Output of a DFT surrogate for materials that may not exist (not calculations)

ML-r2SCAN meta-GGA gives YIn3 on Ga2AsP(110) an interfacial energy γ of 0.36 J m⁻².
ML-RPBE predicts that the Y₂ZnAs (001) surface in Amm2, no. 38 has an E_ad of O using RPBE of -2.17 eV.
ML-r²SCAN+rVV10 gives KNaSi2O5 in Pccn a heat of formation of -2.77 eV/atom.
ML-r²SCAN+rVV10 with HSE06 band edges predicts that the CuGaSe₂(101)/Bi₂Se₃(0001) heterojunction has a valence band lineup (film measured from the substrate) of 0.47 eV.
ML-DFT (PBEsol) predicts that Pr₂₄Nb₇Sc in P4/mmm, no. 123 has a heat of formation of 0.14 eV/atom.
ML-r2SCAN meta-GGA predicts that YPt2Si2 in I4/mmm has a bulk resistivity at room temperature of 21.5 μΩ·cm.
ML-DFT (PBEsol) predicts that the V₄₂In₇GaNi₆Sb₈ (150) surface in C2/m, no. 12 has an E_vac − E_F of 4.20 eV.
ML-HSE06 hybrid DFT predicts that a silicon-on-aluminum substitution (Si(Al)) in CdAlSbS in R3m, no. 160 (remark: further charges may be stable) has an ε(+1/0) − E_v of 1.03 eV.
ML-r²SCAN+U gives Mg₁₅NiO₁₆ in P4/mmm, no. 123 a hole eff. mass of 5.5 m₀.
ML-r2SCAN meta-GGA predicts that Cs₂Lu₂(Te₄O₁₀)(TeO₃)₂ in P1̄, no. 2 has an electron effective mass of 2.22 m₀.
ML-r2SCAN meta-GGA predicts that Ca₈Mo₃WO₂₀ in P3̄1m, no. 162 has a predicted energy band gap of 2.61 eV.
ML-r2SCAN meta-GGA predicts that AlGaSb₂(110) with a ZrAg overlayer has an interfacial energy γ of -0.16 J m⁻².